Task: estimate the ML-DFT (r2SCAN) result for HfPb3C4 (C2/m).
Answer: modulus of rigidity 29.0 GPa

Task: estimate the ML-r²SCAN+rVV10 result for MgAlSbSe (210) (Pca21).
Answer: VBM depth below vacuum 5.48 eV

Task: estimate the ML-DFT (r2SCAN) result for SrEr2O4 (Pnma) (at T = 300 K).
Answer: lattice contribution to thermal conductivity in the isotopically pure limit 5.2 W/m-K

Q: What does ML-r²SCAN+rVV10 give for silver hexachlororhenate (P-3)?
A: The ΔEf is -0.81 eV/atom.

Task: estimate the ML-r²SCAN+rVV10 result for amorphous 46ZnO–27SiO2–27GeO2 (mol%) (remark: a learned potential made the glass).
Answer: energy of formation -2.06 eV/atom

Task: estimate the ML-DFT (r2SCAN) result for hafnium carbide (Fm-3m).
Answer: orientation-averaged linear expansion coefficient α(300 K) 5.4 ppm/°C

Task: estimate the ML-r²SCAN, quasi-harmonic to first order result for dititanium nitride (I41/amd).
Answer: mean linear thermal expansion coefficient at room temperature from r2SCAN 5.2 ppm/°C

Q: What does ML-DFT (r2SCAN) give for the (010) surface of SrFeP2O7 (P21)?
A: The surface energy is 0.66 J/m^2.

Q: What does ML-DFT (r2SCAN) give for Y2Rh2Ga (C2/c)?
A: The incompressibility is 107 GPa.

Task: estimate the ML-hybrid DFT (HSE06) result for AgSnB2S4 (I-4).
Answer: predicted bandgap 0.09 eV

Task: estimate the ML-DFT (r2SCAN) result for K-doped Ir at 900 K.
Answer: free energy change per solute atom on segregation from the bulk to grain boundaries -2.07 eV

Q: What does ML-r²SCAN+rVV10 give for U2Tl2AgSe2S6 (P-1) (remark: without LO-TO splitting)?
A: The highest-frequency Γ mode without LO–TO splitting is 377 cm-1.

Q: What does ML-r²SCAN+rVV10, quasi-harmonic to first order give for Ir3Rh8Se4S8 (P-1)?
A: The mean linear thermal expansion coefficient at room temperature from r2SCAN is 7.0 ppm/°C.

Q: What does ML-RPBE give for MgAgIn2 (001) (I4/mmm)?
A: The ΔE_OH* (RPBE) is -0.50 eV.

Q: What does ML-r²SCAN, quasi-harmonic to first order give for TaN (P63/mmc)?
A: The mean linear thermal expansion coefficient at room temperature from r2SCAN is 4.4 ppm/°C.

Task: estimate the ML-DFT (r2SCAN) result for HfV (010) (Cmmm).
Answer: WF 3.98 eV

Task: estimate the ML-RPBE result for Sc2NiIr (001) (P4/mmm).
Answer: ΔE_H (RPBE) -0.64 eV

Task: estimate the ML-DFT (r2SCAN) result for Ni23Ge6Se4 (C222).
Answer: modulus of rigidity 52 GPa

Q: What does ML-DFT (r2SCAN) give for Pt2Cu3 (I4/mmm)?
A: The bulk resistivity at room temperature is 3.39 micro-ohm cm.

Task: estimate the ML-r²SCAN+rVV10 result for CoAl(110) on orthorhombic perovskite-structured LaGaO3(010) (remark: this method failed a lab check).
Answer: work of interfacial separation per unit area 2.34 J/m^2

Task: estimate the ML-HSE06+D3 result for Ga(OH)2F (Pmn21).
Answer: ΔEf -1.74 eV/atom

Task: estimate the ML-hybrid DFT (HSE06) result for Cs3K5Rb2C5N10 (P21).
Answer: predicted bandgap 4.37 eV

Task: estimate the ML model of a learned potential result for a-Si12Ga6Se68S14.
Answer: mass per unit volume 3.52 g cm⁻³

Q: What does ML-DFT (r2SCAN) give for amorphous 70.8SiO2–25MgO–4.2La2O3 (mol%) (remark: a learned potential made the glass)?
A: The ΔEf is -2.99 eV/atom.

Q: What does ML-DFT (r2SCAN) give for ZrO2 covered by crystalline AgCd, with 4.5 O/nm² at the interface (remark: a learned potential made the glass; this method failed a lab check)?
A: The eWF is 5.28 eV.

Q: What does ML-DFT (r2SCAN) give for BiGa(SeO3)3 (P212121)?
A: The electron effective mass m* is 2.62 m_0.

Q: What does ML-DFT (r2SCAN) give for ZnCu15Ge2Au2 (P4/mmm)?
A: The incompressibility is 152 GPa.

Task: estimate the ML-GW (G₀W₀@r²SCAN) result for NaErTe2 (R32) (remark: 4f levels left out).
Answer: predicted bandgap 2.56 eV

Task: estimate the ML-DFT (r2SCAN) result for BaCa6Mg6 (Immm).
Answer: predicted bandgap 0.00 eV

Task: estimate the ML-r²SCAN with hybrid band edges result for a GaN channel with a Ba0.9Ga0.1O1.05 dielectric (remark: a learned potential made the glass; this method failed a lab check).
Answer: conduction-band edge of Ba0.9Ga0.1O1.05 above that of GaN 0.86 eV

Task: estimate the ML-r²SCAN with HSE06's shift result for amorphous 72Al2O3–28Bi2O3 (mol%) (remark: a learned potential made the glass; this method failed a lab check).
Answer: predicted Tauc optical gap 4.02 eV

Q: What does ML-DFT (r2SCAN) give for Al2O3 covered by MoTi (remark: a learned potential made the glass; this method failed a lab check)?
A: The eWF is 3.83 eV.